Surrogate-model predictions

Within ML-HSE06, N on P's site next to a vacancy of In in zinc-blende InP [F-43m] is found to have a complex binding energy (energy released on pairing) for neutral defects of 0.16 eV. A defect pair of the iron interstitial and a lutetium atom occupying an indium lattice site (Fe_i–Lu_In) in InGaZnO4 [P2/m] (an ordered alloy) was studied in ML-estimated HSE06, where its complex binding energy (energy released on pairing) for n-type limit, EF = Ec equals 0.12 eV. Within surrogate HSE06, a defect pair of a zirconium atom occupying a magnesium lattice site and a selenium atom occupying an oxygen lattice site (ZrMg–SeO) in rock salt MgO is found to have a complex binding energy (energy released on pairing) for Se_O^{0} + Zr_Mg^{0} → (Se_O-Zr_Mg)^{0} of 0.49 eV. Within ML-estimated HSE06, a defect pair of an oxygen self-interstitial and a phosphorus atom occupying an oxygen lattice site (O_i–P_O) in alpha-Al2O3 is found to have a complex binding energy (energy released on pairing) for neutral defects of 1.89 eV. Within estimated HSE06, a defect pair of zinc at a substitutional site and carbon at a substitutional site (ZnGe–CGe) in diamond-cubic Ge [Fd-3m] is found to have a complex binding energy (energy released on pairing) for neutral defects of 0.4 eV. Ga on In's site next to Na on In's site in bixbyite In2O3 [Ia-3] was studied in estimated HSE06, where its complex binding energy (energy released on pairing) for neutral defects equals 0.49 eV. Within ML-estimated HSE06, a defect pair of the manganese interstitial and the lithium interstitial (Mn_i–Li_i) in c-Si is found to have a complex binding energy (energy released on pairing) for Li_i^{+} + Mn_i^{0} + e⁻ → (Li_i-Mn_i)^{0} of 0.49 eV. Within ML-predicted HSE06, a defect pair of a tungsten atom occupying a molybdenum lattice site and a scandium atom occupying a molybdenum lattice site (WMo–ScMo) in molybdenite (MoS2) [P6_3/mmc] is found to have a complex binding energy (energy released on pairing) for Sc_Mo^{-} + W_Mo^{0} → (Sc_Mo-W_Mo)^{-} of -0.07 eV. Within surrogate HSE06, a defect pair of an iron atom occupying a hafnium lattice site and a fluorine atom occupying an oxygen lattice site (FeHf–FO) in HfO2 [Pca2_1] is found to have a complex binding energy (energy released on pairing) for n-type limit, EF = Ec of 0.45 eV. A defect pair of a lanthanum atom occupying a zinc lattice site and a beryllium atom occupying a zinc lattice site (LaZn–BeZn) in cubic ZnTe was studied in ML-predicted HSE06, where its complex binding energy (energy released on pairing) for n-type limit, EF = Ec equals 0.21 eV. Within ML-estimated HSE06, a defect pair of a nitrogen self-interstitial and a missing aluminum atom (N_i–v_Al) in wurtzite AlN [P6_3mc] is found to have a complex binding energy (energy released on pairing) for EF = Ev + Eg/2 of 3.12 eV. A defect pair of the lithium interstitial and a missing nitrogen atom (Li_i–v_N) in wurtzite GaN was studied in ML-HSE06, where its complex binding energy (energy released on pairing) for v_N^{0} + Li_i^{+} → (v_N-Li_i)^{+} equals 0.51 eV. Within ML-HSE06, a defect pair of the copper interstitial and a silver atom occupying a carbon lattice site (Cu_i–Ag_C) in 4H-SiC is found to have a complex binding energy (energy released on pairing) for EF = Ev + Eg/2 of 1.43 eV. Within ML-estimated HSE06, Ta on Zr's site next to Ti on Hf's site in HfZrO4 [Pc] (an ordered alloy) is found to have a complex binding energy (energy released on pairing) for neutral defects of 1.31 eV. A defect pair of a magnesium atom occupying a zirconium lattice site and an indium atom occupying a zirconium lattice site (MgZr–InZr) in baddeleyite (ZrO2) was studied in ML-estimated HSE06, where its complex binding energy (energy released on pairing) for In_Zr^{+} + Mg_Zr^{+} → (In_Zr-Mg_Zr)^{2+} equals 0.65 eV. Within ML-estimated HSE06, C on La's site next to C on La's site in rhombohedral LaAlO3 [R-3c] is found to have a complex binding energy (energy released on pairing) for C_La^{+} + C_La^{+} → (C_La-C_La)^{2+} of 1.64 eV. Within surrogate HSE06, a defect pair of a missing gallium atom and a carbon atom occupying an oxygen lattice site (VGa–CO) in beta-Ga2O3 [C2/m] is found to have a complex binding energy (energy released on pairing) for C_O^{4+} + v_Ga^{+} → (C_O-v_Ga)^{5+} of 6.91 eV. Within ML-estimated HSE06, a defect pair of a zinc self-interstitial and the fluorine interstitial (Zn_i–F_i) in zincite (ZnO) is found to have a complex binding energy (energy released on pairing) for F_i^{-} + Zn_i^{2+} → (F_i-Zn_i)^{+} of 1.45 eV. Within estimated HSE06, a defect pair of a tellurium atom occupying an antimony lattice site and a carbon atom occupying an antimony lattice site (TeSb–CSb) in cubic GaSb is found to have a complex binding energy (energy released on pairing) for n-type limit, EF = Ec of 0.25 eV. A defect pair of a selenium atom occupying a nitrogen lattice site and a nitrogen-on-oxygen antisite (SeN–NO) in Si2N2O [Cmc2_1] was studied in estimated HSE06, where its complex binding energy (energy released on pairing) for N_O^{-} + Se_N^{+} → (N_O-Se_N)^{0} equals 0.82 eV. A defect pair of a missing silicon atom and a carbon atom occupying an oxygen lattice site (VSi–CO) in low quartz (SiO2) was studied in surrogate HSE06, where its complex binding energy (energy released on pairing) for C_O^{0} + v_Si^{0} → (C_O-v_Si)^{0} equals 6.77 eV. Within ML-HSE06, a defect pair of the cobalt interstitial and an aluminum atom occupying a scandium lattice site (Co_i–Al_Sc) in cubic Sc2O3 is found to have a complex binding energy (energy released on pairing) for Al_Sc^{0} + Co_i^{2+} → (Al_Sc-Co_i)^{2+} of 0.54 eV. A defect pair of the lithium interstitial and a tellurium atom occupying an arsenic lattice site (Li_i–Te_As) in zinc blende GaAs [F-43m] was studied in estimated HSE06, where its complex binding energy (energy released on pairing) for n-type limit, EF = Ec equals -0.34 eV. A defect pair of a zinc atom occupying a silicon lattice site and a rhenium atom occupying a silicon lattice site (ZnSi–ReSi) in zircon-type HfSiO4 was studied in estimated HSE06, where its complex binding energy (energy released on pairing) for Re_Si^{-} + Zn_Si^{2-} → (Re_Si-Zn_Si)^{3-} equals -0.43 eV.